thorium telluride Th5Te6 (space group P-3m1), (10-11) slab by ML-r²SCAN -> surface energy 0.58 J/m2
Cu1 Ni1 S18 Ta4 Ti5 (space group P2_1) by ML-r²SCAN -> estimated electronic band gap 0.00 eV
S1 Sb2 Te2 (space group R-3m), point defect Na_Te, at the defect's most favorable μ limit by ML-r2SCAN+rVV10 with HSE06 band edges (remark: further charges may be stable) -> formation energy with the Fermi level at midgap 1.02 eV
barium neodymium tin oxide BaNd2SnO5 (space group P4/mbm) by ML-r²SCAN -> compression modulus 105 GPa
Bi2 Fr1 Ra1 Rb1 Sr1 (space group Pmc2_1) by ML-r2SCAN+rVV10 -> isotope-pure κph at T = 300 K, averaged over directions (BTE, r2SCAN) 0.43 W/m-K
Zr4CoNbN2 (space group P-6m2) by ML-r²SCAN -> plasma energy 2.64 eV
Ni alloyed with Ru (T = 400 K) by ML-r²SCAN -> ΔG_seg (bulk → GB) -0.23 eV
zinc gallium tin phosphide ZnGa2SnP4 (space group I-42m) by ML-HSE06+D3 -> estimated electronic band gap 1.97 eV
BeZn4HgTe6 (space group Cm) by ML-r2SCAN+rVV10 -> isotope-pure κph at T = 300 K, averaged over directions (BTE, r2SCAN) 3.09 W/m-K
ZnWO4(010) on InP(100) by ML-r2SCAN+rVV10 with HSE06 band edges -> valence band step from InP to ZnWO4 -3.11 eV
LaZr7GaSn7O23 (space group Amm2) by ML-HSE06 -> electronic part of the relative permittivity (εel) 5.19
H6 La4 Ni11 O44 P9 Rb3 (space group Pc) by ML-HSE06 -> estimated electronic band gap 4.87 eV
Ga0.125Al0.875As/HgS, strained to GaAs (001) by ML-HSE06+SOC (remark: this method failed a lab check) -> valence band step from HgS to Al0.875Ga0.125As 0.10 eV
CdP2 (cadmium diphosphide) (space group C2/c) by ML-r²SCAN (remark: without LO-TO splitting) -> highest phonon wavenumber at q = 0 (without LO–TO splitting) 465 cm⁻¹
platinum tin titanium oxide PtSn3Ti12O32 (space group C2) by ML-HSE06 -> heat of formation -2.72 eV/atom
TiN(001) on a matlockite-type LaOBr(001) substrate by ML-r2SCAN+rVV10 with HSE06 band edges -> electron injection barrier 0.48 eV
Rh(100) grown on AuSn(0001) by ML-r2SCAN+rVV10 (remark: this method failed a lab check) -> work of separation 3.41 J/m2
YRhIn4 (space group Cmcm) by ML-r²SCAN -> heat of formation -0.53 eV/atom
cubic CdSe(111)A grown on MgB7(010), fit 3 by ML-r2SCAN+rVV10 (remark: this method failed a lab check) -> work of separation 1.80 J/m2
Fe5CoGa2 (space group Pbam) by ML-r²SCAN -> plasma energy 4.26 eV
zirconium copper silicide ZrCu3Si2 (space group C2/m) by ML-r²SCAN -> plasma energy 3.65 eV
NiS(11-20) grown on TiAl(101), fit 2 by ML-r2SCAN+rVV10 (remark: this method failed a lab check) -> work of separation 3.32 J/m2
Ni2Ga2Ir intermetallic (space group P-3m1) by ML-r²SCAN -> electron-phonon resistivity at 300 K 10.1 μΩ·cm
calcium barium fluoride CaBa2F8 (space group I-4) by ML-r²SCAN -> hole effective mass mp* 10.4 m0
CaPb/a-ZrO2 gate stack by ML-r²SCAN (remark: a learned potential made the glass) -> unrelaxed work of adhesion 2.33 J/m2
As1 La1 P2 Si1 (space group Pna2_1), point defect Cl_i by an ML model of the study of a defect (r2SCAN, against HSE06's band edges) (remark: further charges may be stable) -> ΔEf of the defect at midgap under optimal growth conditions for its formation 2.65 eV
Bi1 Cd2 O6 Sb1 (space group P2_1/c) by ML-r²SCAN -> static εr 36.2
ScIn3Ge2 (space group Imma) by ML-LDA -> compression modulus 66 GPa
K3 Li1 O7 P2 (space group C222_1) by ML-HSE06 -> estimated electronic band gap 6.83 eV
magnesium platinum germanide Mg2PtGe (space group Fm-3m), (100) slab by ML-r²SCAN -> surface energy 0.63 J/m2
In0.3125Ga0.6875As0.375Sb0.625/In0.25Ga0.75As0.3125Sb0.6875, strained to GaSb (001) by ML-HSE06+SOC (remark: this method failed a lab check) -> valence band step from In0.25Ga0.75As0.3125Sb0.6875 to In0.3125Ga0.6875As0.375Sb0.625 -0.03 eV
MgCl2(0001) on Sb2Se3(100) by ML-r2SCAN+rVV10 with HSE06 band edges -> valence band step from Sb2Se3 to MgCl2 -3.55 eV